At the ML-hybrid DFT (HSE06) level, selenium on the bismuth site (SeBi) in YBiSe<sub>3</sub> in P2<sub>1</sub>/m, No. 11 (remark: further charges may be stable) shows a transition level above valence band (0/-1) of 0.9 eV. According to ML-r2SCAN with HSE06 band edges, F on O's site in Y4GeO8 in Pnma (remark: further charges may be stable) has a transition level above valence band (0/-1) of 4.4 eV.